However they are worded, all statements below give machine-learned estimates of the named method's results, not calculations or measurements. Some random noise has been added.

For the relaxed separation work (lower of the values for leaving the impurity on the film or on the substrate) for Pt (111) on Al$_{2}$O$_{3}$ (11$\bar{2}$0) (corundum structure) with 0.55 ML of chlorine where the two meet (remark: not checked against measurements), the ML-estimated r2SCAN value is 0.15 J/m².
The ML-estimated r2SCAN number for the relaxed separation work of the Sn (100)/Si$_{3}$N$_{4}$ (0001) (β-silicon nitride structure) boundary decorated with 1.2e15 atoms/cm² of fluorine (remark: not checked against measurements) is 1.0 J/m².
For the relaxed separation work of the Nb (110)-on-Mo$_{2}$C (111) (ζ-Fe2N structure) interface carrying 0.54 ML of chlorine (remark: not checked against measurements), ML-estimated r2SCAN yields about 0.6 J/m².
With the ML-estimated r2SCAN functional, the relaxed adhesion energy (work per area to split the interface, minimized over which surface keeps the impurity) for the Mo (110)/SrO-ended SrTiO$_{3}$ (001) (cubic perovskite structure) interface after the addition of 8.2e14 atoms/cm² of nitrogen (remark: not checked against measurements) works out to 1.2 J/m².
The table lists the ML-estimated r2SCAN+rVV10 work of separation (relaxed, with the impurity staying on whichever surface gives the lower energy) for the Ag (111)/TiSi$_{2}$ (111) (C49 structure) stack with sulfur at 0.64 monolayer coverage between the layers (remark: this method has passed no lab check, and failed one on pairs that react) as about 0.70 J/m².
In the ML-estimated r2SCAN+rVV10 description of the Pd (001)/YTaO$_{4}$ (010) (M′-fergusonite structure) interface with a sheet density of 4.7e14 boron atoms per cm² (remark: this method failed a lab check: a work of adhesion's change between two substrates), the interfacial work of separation is about 0.8 J/m².
Property: film-substrate work of separation (including relaxation, with the impurity remaining on the surface where it is more stable); system: the TiAl (101)/HfO$_{2}$ (001) (tetragonal zirconia structure) boundary decorated with 9.2e14 sulfur atoms per square centimetre (remark: not checked against measurements); ML-estimated r2SCAN value: 0.78 J/m².
Within ML-estimated r2SCAN, the relaxed separation work (lower of the values for leaving the impurity on the film or on the substrate) for the Cu (111)-on-ZrC (001) (rock salt structure) interface carrying a sheet density of 7.5e14 chlorine atoms per cm² (remark: not checked against measurements) comes to about 0.4 J/m².
ML-estimated r2SCAN puts the interfacial work of separation for the Al (111)-on-MoSi$_{2}$ (101) (molybdenum disilicide structure) interface carrying zirconium at 11.1 atoms per nm² (remark: not checked against measurements) at 2.9 J/m².
For Ca (001) on ScB$_{2}$ (10$\bar{1}$1) (aluminium diboride structure) with oxygen at 11.9 atoms per nm² between them (remark: this method has passed no lab check, and failed one on pairs that react), we find the ML-estimated r2SCAN+rVV10 work of adhesion (energy per area to part the interface into relaxed surfaces, leaving the impurity where the energy is lower) to be 0.91 J/m².
With the ML-estimated r2SCAN+rVV10 functional, the film-substrate work of separation (including relaxation, with the impurity remaining on the surface where it is more stable) for the Mo (110)/SiO$_{2}$ (0001) (quartz structure) interface after the addition of 7.3 nitrogen atoms per square nanometre (remark: this method failed a lab check: a work of adhesion's change between two substrates) works out to 0.38 J/m².
